Machine-learning estimates, not calculations

At the ML-estimated r2SCAN+rVV10 level, Im-3m Na(110) on P213 PdGa(100) shows a W_sep of 1.4 J/m2.
According to ML-estimated r2SCAN+rVV10, a film of 4H SiC(10-10) on Gd2Ti2O7(100) (Fd-3m) has a W_sep of 1.8 J/m2.
According to ML-estimated r2SCAN+rVV10, the Li(110)–Mo-terminated Mo3Si(001) interface (remark: this method has passed no lab check, and failed one on pairs that react) has a W_sep of 2.1 J/m2.
According to ML-estimated r2SCAN+rVV10, a film of ZnTe(110) (F-43m) on Ca2Nb2O7(110) (Fd-3m) has a W_sep of 0.3 J/m2.
According to ML-estimated r2SCAN+rVV10, a film of Ti3Al(0001) (P63/mmc) on YSi2(10-10) (P6/mmm) has a W_sep of 3.2 J/m2.
At the ML-estimated r2SCAN+rVV10 level, a film of Mo2GaC(0001) (P63/mmc) on Ge(110) (Fd-3m) (remark: this method failed a lab check: work of separation) shows a W_sep of 3.7 J/m2.
At the ML-estimated r2SCAN+rVV10 level, the Cu(001)–diamond-structured C(001) interface (remark: this method failed its lab check) shows a W_sep of 2.6 J/m2.
According to ML-estimated r2SCAN+rVV10, Fd-3m YIr2(111) on Pmmn Cu3Ge(100) has a W_sep of 3.3 J/m2.
At the ML-estimated r2SCAN+rVV10 level, a film of KLuS2(10-14) (R-3m) on Si3N4(10-10) (P63/m) shows a W_sep of 1.4 J/m2.
At the ML-estimated r2SCAN+rVV10 level, the Ir(001)–Y-terminated YB2(11−21) interface (remark: this method has passed no lab check, and failed one on pairs that react) shows a W_sep of 4 J/m2.
According to ML-estimated r2SCAN+rVV10, a film of Ho(0001) (P63/mmc) on BaAg2(011) (Imma) has a W_sep of 1.6 J/m2.
At the ML-estimated r2SCAN+rVV10 level, a film of Zr(10-11) (P63/mmc) on Ir(111) (Fm-3m) shows a W_sep of 5.7 J/m2.
At the ML-estimated r2SCAN+rVV10 level, a film of WO3(001) (P4/nmm) on HfO2(110) (Pca21) shows a W_sep of 0.7 J/m2.
According to ML-estimated r2SCAN+rVV10, a film of SnTe(111) (Fm-3m) on TiO2(100) (P42/mnm) has a W_sep of 0.4 J/m2.
According to ML-estimated r2SCAN+rVV10, a film of W2B(101) (I4/mcm) on YGe3(010) (Cmcm) has a W_sep of 4.1 J/m2.
At the ML-estimated r2SCAN+rVV10 level, Cmcm TiSi2(001) on Pm-3m ZrRu(100) shows a W_sep of 4.5 J/m2.
According to ML-estimated r2SCAN+rVV10, Fm-3m Co2FeSi(110) on P-43m Cu3VSe4(110) (remark: this method failed a lab check: work of separation) has a W_sep of 1.5 J/m2.
At the ML-estimated r2SCAN+rVV10 level, a film of Mo2N(100) (I41/amd) on TiAlN2(110) (P4/mmm) [rock salt (100)] shows a W_sep of 4.1 J/m2.
At the ML-estimated r2SCAN+rVV10 level, a film of Ni2Si(001) (Pnma) on Fe2B(001) (I4/mcm) shows a W_sep of 4.3 J/m2.
At the ML-estimated r2SCAN+rVV10 level, a film of SrZrO3(100) (Pm-3m) on SnF4(001) (I4/mmm) shows a W_sep of 0.6 J/m2.
According to ML-estimated r2SCAN+rVV10, a film of Nb3Pt(100) (Pm-3n) on Fe(110) (Im-3m) has a W_sep of 4.6 J/m2.
According to ML-estimated r2SCAN+rVV10, a film of Ta2Ni(110) (I4/mcm) on YGa2(0001) (P6/mmm) has a W_sep of 3.8 J/m2.
At the ML-estimated r2SCAN+rVV10 level, P63/mmc Mg(0001) on C2/m CuAl(11-2) shows a W_sep of 1.8 J/m2.
According to ML-estimated r2SCAN+rVV10, a film of Ta2B(211) (I4/mcm) on Mo2B(211) (I4/mcm) has a W_sep of 5.6 J/m2.
At the ML-estimated r2SCAN+rVV10 level, a film of HfO2(001) (P42/nmc) on RbBr(100) (Fm-3m) shows a W_sep of 0.5 J/m2.
According to ML-estimated r2SCAN+rVV10, a film of Er(10-11) (P63/mmc) on LaZn(110) (Pm-3m) has a W_sep of 2 J/m2.
At the ML-estimated r2SCAN+rVV10 level, a film of BaCu2Se2(100) (Pnma) on Ca3WO6(010) (P21/c) shows a W_sep of 1.2 J/m2.
At the ML-estimated r2SCAN+rVV10 level, V(110) on VSi-ended V3Si(001) (A15 structure) (remark: this method has passed no lab check, and failed one on pairs that react) shows a W_sep of 5.2 J/m2.
According to ML-estimated r2SCAN+rVV10, Fm-3m NbN(100) on I4/mmm Dy2O2Te(103) (remark: this method failed a lab check: work of separation) has a W_sep of 1.4 J/m2.
At the ML-estimated r2SCAN+rVV10 level, a film of Os(0001) (P63/mmc) on Ti3SiC2(0001) (P63/mmc) shows a W_sep of 5.7 J/m2.
According to ML-estimated r2SCAN+rVV10, Pmmn TaNi3(010) on P63/mmc Ti3Al(10-10) has a W_sep of 5.5 J/m2.
According to ML-estimated r2SCAN+rVV10, a film of PdSi(011) (Pnma) on K2PtS2(011) (Immm) (remark: this method failed a lab check: work of separation) has a W_sep of 1 J/m2.